A machine-learned model estimated all of the following values to approximate the stated functional; they are not calculations or measurements. Some random noise has been added.

Based on ML-estimated r2SCAN meta-GGA, the relaxed work of adhesion for copper(111) on dinickel silicide (210) with Cr at a coverage of 1/3 ML trapped beneath the film (remark: not checked against measurements) is estimated at 2.6 J/m².
Checked the ML-estimated r2SCAN+rVV10 relaxed work of separation for the nickel(001)-on-bixbyite-type indium oxide (110) interface carrying S at a dose of 6.9e14 cm^-2 (remark: this method failed a lab check: a work of adhesion's change between two substrates) and got about 0.41 J/m².
Checked the ML-estimated r2SCAN+rVV10 relaxed interfacial work of separation for platinum(001) deposited over 2.9e14 P atoms per square centimetre on potassium chloride (110) (remark: this method failed a lab check: a work of adhesion's change between two substrates) and got about 0.50 J/m².
What does ML-estimated r2SCAN meta-GGA give for the separation energy per unit area (after relaxation, impurity kept on the side that minimizes the energy) of a film of osmium(0001) on rhenium diboride (11-20) with Ti at an areal density of 5.3 nm^-2 at the interface (remark: not checked against measurements)? 3.87 J/m².
In the case of a film of titanium nitride (001) on sodium chloride (001) with S at a coverage of 0.39 ML at the interface (remark: not checked against measurements), the relaxed film-substrate work of separation from ML-estimated r2SCAN meta-GGA is 0.0 J/m².
At the ML-estimated r2SCAN meta-GGA level, the work of separation for beryllium(0001) in contact with Mo-terminated molybdenum diboride (0001) across an interface containing a sheet density of 9.6e14 H atoms per cm² (remark: not checked against measurements) is 2.2 J/m².
In the case of the interface between titanium nitride (001) and titanium monoboride (210) containing Cl at 1/4 monolayer coverage (remark: not checked against measurements), the work of separation (relaxed, with the impurity staying on whichever surface gives the lower energy) from ML-estimated r2SCAN meta-GGA is about 0.18 J/m².
The ML-estimated r2SCAN+rVV10 work of separation (relaxed, with the impurity staying on whichever surface gives the lower energy) for an interface holding a sheet density of 1.4e15 B atoms per cm² between tin(100) and W-terminated ditungsten boride (001) (remark: this method has passed no lab check, and failed one on pairs that react) is 1.43 J/m².
In ML-estimated r2SCAN meta-GGA, the work of separation after relaxation associated with the nickel(111)/zirconium nitride (110) stack with F impurities at 9.0e14 cm⁻² between the layers (remark: not checked against measurements) is about 0.0 J/m².
We report the ML-estimated r2SCAN+rVV10 relaxed separation energy per unit area for rhenium(0001) on Pb-terminated lead titanate (100) with Mn at 13.0 atoms per nm² between them (remark: this method failed a lab check: a work of adhesion's change between two substrates) as 2.3 J/m².
The ML-estimated r2SCAN+rVV10 data give the relaxed separation energy per unit area for zinc(0001) on strontium molybdate (001) with 1.1e15 atoms/cm² of O trapped beneath the film (remark: this method failed a lab check: a work of adhesion's change between two substrates) as about 0.3 J/m².
The ML-estimated r2SCAN+rVV10 data give the relaxed separation work (lower of the values for leaving the impurity on the film or on the substrate) for the CuPd(110)/lead fluoride (111) junction incorporating a sheet density of 1.3e15 S atoms per cm² (remark: this method failed a lab check: a work of adhesion's change between two substrates) as 0.37 J/m².
For the interfacial work of separation for lead(001) bonded to lithium niobate (11-20) with O at a dose of 1.1e15 cm^-2 in between (remark: not checked against measurements), the ML-estimated r2SCAN meta-GGA value is about 0.1 J/m².
We consider a layer of titanium nitride (001) on a substrate of Ti-terminated titanium aluminum carbide 312 (0001) with 4.1e14 atoms/cm² of N sandwiched between them (remark: this method has passed no lab check, and failed one on pairs that react), for which the ML-estimated r2SCAN+rVV10 interfacial work of separation (both surfaces relaxed, impurity retained by the one that binds it more strongly) is 1.4 J/m².
In the ML-estimated r2SCAN+rVV10 description of tetragonal zirconia-type zirconia(001) coated with silver(001), with Cl at 1.5 atoms per nm² at the boundary (remark: this method failed a lab check: a work of adhesion's change between two substrates), the relaxed separation energy per unit area is about 0.7 J/m².
Checked the ML-estimated r2SCAN meta-GGA relaxed interfacial work of separation for an overlayer of rhodium(111) on magnesium oxide (110) with B at 12.1 atoms per nm² at the buried interface (remark: not checked against measurements) and got about 2.2 J/m².
Estimated work of adhesion (energy per area to part the interface into relaxed surfaces, leaving the impurity where the energy is lower) for lead(111)/sodium chloride (001) with a sheet density of 5.6e14 H atoms per cm² between film and substrate (remark: not checked against measurements) (ML-estimated r2SCAN meta-GGA): 0.1 J/m².
